These calculated values have been blurred a little, so none is exact.

In this work, the E(impurity at interface) − E(impurity in bulk Si) for H_i at the Si/Si₀.₇₅Ge₀.₂₅(001) heterointerface (0.83×10¹⁴ cm⁻²) (remark: the alloy is an ordered stand-in) at the approximate r²SCAN level is 0.05 eV.
The value we adopt for the approximate HSE06 E(impurity at interface) − E(impurity in bulk Ge) of substitutional B on Ge or Si sites at the Ge/Si(001) interface (1.69×10¹⁴ cm⁻²) is 0.14 eV.
Approximate r²SCAN predicts the bulk-to-interface segregation energy ΔE_seg (Si₀.₇₅Ge₀.₂₅ bulk reference) for zinc occupying Ge or Si lattice sites at the interface of Si₀.₇₅Ge₀.₂₅ on (001)-oriented silicon (1.69×10¹⁴ cm⁻²) (remark: the alloy is an ordered stand-in) to be about 0.03 eV.
As for Cu as an interstitial at the interface of AlAs on GaAs(001) (0.78×10¹⁴ per cm²), the bulk-to-interface segregation energy ΔE_seg (AlAs bulk reference) with approximate r²SCAN comes out at about 0.10 eV.
